According to ML-r2SCAN meta-GGA, Ga7Ge2 [No. 64] has a states at Fermi level of 0.289 per eV per atom. At the ML-r²SCAN+U level, TiBi3O6 [No. 65] shows a net magnetic moment of 0.000 μB per atom. According to ML-r2SCAN meta-GGA, La7Zn8Co2Si5Ge6 [No. 25] has an absorption of a small sphere in water (700 to 1350 nm) of 4.18 μm²/μm³. At the ML-r2SCAN meta-GGA level, LiMg2OsH7 [No. 194] shows an estimated least direct gap of 3.97 eV. According to ML-r²SCAN+rVV10, LuBiO3 [No. 185] has an estimated least direct gap of 2.55 eV. According to ML-r2SCAN meta-GGA, Mg3Cu2Zn [No. 123] has a Poisson ratio of 0.279. At the ML-r2SCAN meta-GGA level, VTi2B2 [No. 127] shows an interband ε2 (1 eV) of 30.8. At the ML-r²SCAN+U shifted to the HSE06 gap level, Mn7Tl4FeF22 [No. 12] shows an estimated onset above band gap of 1.055 eV. According to ML-r²SCAN+rVV10, Ge(TeCN)F [No. 146] has a mean phonon frequency of 353 cm-1. According to ML-r2SCAN meta-GGA, CaTi2ZnBi4O12 [No. 146] has an electron mass (in the ab plane) of 1.84 m_e. According to ML-r2SCAN meta-GGA, Sc3MgZr4 [R-3m] has a hydrostatic bulk modulus of 71 GPa. At the ML-r²SCAN+rVV10 shifted to the HSE06 gap level, AlH2Cl [No. 166] shows an estimated onset above band gap of 0.550 eV. At the ML-r2SCAN meta-GGA level, Ti2Al4Zn3C3 [No. 15] shows a states at the Fermi level of 0.238 per eV per atom. At the ML-r2SCAN meta-GGA level, Sr2Cu2S3 [C2/m] (at 300 K) shows a median speed (heat carriers) of 2.26 km/s. At the ML-r2SCAN meta-GGA level, Lu2HfO5 [No. 173] (T/K = 300) shows a frequency below which heat is carried (90%) of 127 cm-1. At the ML-r2SCAN meta-GGA level, Y5CuGa4 [No. 123] shows a Poisson ratio of 0.280.